Read every value below as a machine-learned estimate of what the stated method would give, not as a calculation or measurement. Some random noise has been added.

Density functional theory with ML-HSE06 puts the defect binding energy (pair and separate parts all uncharged, positive means bound) for Ga occupying one Si site as a nearest neighbour of Mg on the Si sublattice in Si at 0.23 eV.
We report the ML-HSE06 pair stabilization energy (energy saved by combining two neutral defects into a neutral complex) for one H atom in an interstitial position and one As atom in place of a host O atom in adjacent positions in the quartz-type GeO2 lattice as 2.6 eV.
Here the binding energy (drop in energy from two distant neutral defects to one neutral pair) for Na at an interstitial site and an extra Nb atom between lattice sites side by side in bixbyite Y2O3 is given by ML-HSE06 as 0.5 eV.
With ML-HSE06, the association energy (energy released on pairing, with all species neutral) for As at a site normally held by Sn as a nearest neighbour of Ta occupying one Sn site in SnO2 is 0.1 eV.
Property: relaxed separation work (lower of the values for leaving the impurity on the film or on the substrate); system: the Sn(100)-on-WSi2(001) (molybdenum disilicide structure) interface carrying 11.7 atoms of B per square nanometre (remark: not checked against measurements); ML-r2SCAN value: about 0.5 J/m2.
Note on the first-neighbour pair formed by S at an interstitial site and a single Cr atom replacing Si in Si (Fd-3m) (remark: all defects neutral): defect-pair binding energy with ML-HSE06 is 1.3 eV.
The predicted binding energy (energy released when two neutral defects form a neutral pair) for an adsorbed vanadium atom directly beside a single Zr adatom in monolayer MoS2, using ML-HSE06, is about 2.9 eV.
With ML-HSE06, the defect-pair binding energy (all species neutral, positive for attraction) for the Sr_Zr substitutional defect and the N interstitial in adjacent positions in the ZrO2 lattice is 1.98 eV.
System: a pair of adjacent defects in β-Si3N4 comprising an interstitial Al atom and a single Bi atom replacing N; functional: ML-HSE06; pair dissociation energy (energy needed to split the neutral pair into isolated neutral defects): about -0.5 eV.
System: B substituting for Ge at the La/Ge(110) interface (remark: an idealized interface); functional: ML-r2SCAN; segregation energy per dopant atom: about -0.33 eV.
